Every entry in this file is a machine-learned estimate of what the listed functional would return, not a calculated or measured result. Some random noise has been added.

Applied to an interstitial Co atom added to the vacancy-dopant cluster Se3V in silicon (remark: all defects neutral), ML-HSE06 gives the interstitial trapping energy as 1.51 eV.
With ML-HSE06, the defect-pair binding energy (all species neutral, positive for attraction) for one Au atom in an interstitial position next to a single Ag atom replacing Ge in SiGe (F-43m) is 2.2 eV.
Within ML-r2SCAN+rVV10, the relaxed film-substrate work of separation for Pt(111) on baddeleyite-type HfO2(-111) with 4.6e14 Al atoms per square centimetre trapped beneath the film (remark: this method failed a lab check: a work of adhesion's change between two substrates) comes to 1.9 J/m².
The table lists the ML-HSE06 neutral-pair binding energy (positive when the pair is more stable than its separate neutral parts) for a pair of adjacent defects in zinc-blende ZnTe comprising H on the Te sublattice and a single Zn vacancy as about 1.40 eV.
As for the Al-on-Sn substitution adjacent to Mo at an interstitial site in SnO2 (P42/mnm), the association energy (energy released on pairing, with all species neutral) with ML-HSE06 comes out at 4.5 eV.
In the case of the F interstitial where amorphous Zr0.7La0.3O1.85 meets Si(001) (remark: an idealized interface; a learned potential made the glass), the segregation energy (final minus initial energy as the dopant leaves the semiconductor interior for the best interface site) from ML-r2SCAN is -1.6 eV.
Going by ML-r2SCAN, the solute segregation energy (energy with the dopant at its preferred interface site less that with it in the semiconductor) for P occupying one Ge site at the boundary between Ge(001) and a film of C49-TiSi2 (remark: an idealized interface) should be about -1.8 eV.
ML-r2SCAN segregation energy for Te substituting for Si at the interface of Si(111) with an overlayer of Mg (remark: an idealized interface): -1.3 eV.
The ML-r2SCAN+rVV10 value of the relaxed work of separation (cost per unit area of detaching the film, with the impurity on the more favourable face) for a layer of Ir(001) on a substrate of Fe2P-type Pd2Si(0001) with S at a coverage of 0.53 ML sandwiched between them (remark: this method has passed no lab check, and failed one on pairs that react) is 1.2 J/m².
For reference, the ML-r2SCAN bulk-to-interface transfer energy (dopant energy at the best interface site minus that in the semiconductor) for an extra O atom between lattice sites at the Si(001) face beneath a layer of amorphous Hf0.6Mg0.4O1.6 (remark: an idealized interface; a learned potential made the glass) is about -1.3 eV.
When one Zn atom in place of a host Si atom and Mg substituting for Ge side by side in SiGe, ordered as zinc blende (the real alloy is random) is treated with ML-HSE06, the association energy (energy released on pairing, with all species neutral) is 1.38 eV.
In this work, the best-site segregation energy for a single B atom replacing Si at the interface between Mo8P5 (relaxed from COD 1527600) and Si(111) (remark: an idealized interface) at the ML-r2SCAN level is -0.2 eV.
For reference, the ML-r2SCAN+rVV10 interfacial work of separation for the Al(111)/Li2O(111) (antifluorite structure) boundary decorated with B at 0.22 monolayer coverage (remark: this method failed a lab check: a work of adhesion's change between two substrates) is about 1.0 J/m2.
ML-HSE06 total vacancy-dopant binding energy for a vacant site bordered by one P and one Ge in substitutional positions in silicon (remark: all defects neutral): about 2.4 eV.
In the case of In occupying one Si site as a nearest neighbour of a single As atom replacing Si in SiGe, ordered as zinc blende (the real alloy is random) (remark: all defects neutral), the defect-pair binding energy from ML-HSE06 is 1.3 eV.
The predicted pairing energy (isolated neutral defects minus neutral pair, positive if bound) for an empty Ge lattice site paired with substitutional Nb on the Ge site at nearest-neighbour distance in SiGe, ordered as zinc blende (the real alloy is random), using ML-HSE06, is 2.7 eV.
ML-HSE06 | a pair of adjacent defects in monolayer MoS2 comprising the Bi_S substitutional defect and an adsorbed W atom | pairing energy (isolated neutral defects minus neutral pair, positive if bound) | about 0.64 eV
For an interface between amorphous HfO2 and Si(001) containing B at an interstitial site (remark: an idealized interface; a learned potential made the glass), the minimum segregation energy (interface minus semiconductor interior, at the most favourable site) expected from ML-r2SCAN is -2.0 eV.
